Machine-learning estimates for possibly hypothetical materials (not simulated directly).

the (01-18) Y4GeSe3 surface (space group R-3m) was studied in ML-r2SCAN, where its r²SCAN adsorption energy of H equals -0.03 eV.
Within an ML model of the study of adsorption in HSE06+D4 (starting from r2SCAN's structures), the (010) K2Ba4SbAsO2 surface (space group P212121) is found to have a ΔE_ads of H (HSE06-D4) of -0.21 eV.
the (10-12) Ta2Ag2Al2C surface (space group P-3m1) was studied in ML-r2SCAN, where its E_ads of COOH (r2SCAN) equals -2.12 eV.
Within ML-RPBE, the (001) Ba5AgAu4 surface (space group P4/mmm) is found to have a ΔE_CO* (RPBE) of -0.56 eV.
the (2-1-11) LiTa2S6 surface (space group P-31m) was studied in ML-r2SCAN, where its E_ads of H2O (r2SCAN) equals -0.55 eV.
Within ML-r2SCAN, the (10-10) Ti3SiC2 surface (space group P63/mmc) is found to have a r²SCAN adsorption energy of H of -0.13 eV.
Within an ML model of the study of adsorption in HSE06 (starting from r2SCAN's structures), the (100) surface of TaPoS (space group P21/m) is found to have an adsorption energy E_ads of OH calculated with the HSE06 hybrid functional of 0.67 eV.
Within ML-RPBE, the (10-12) PtCuSn2 surface (space group P-3m1) is found to have an O adsorption energy (RPBE) of 1.01 eV.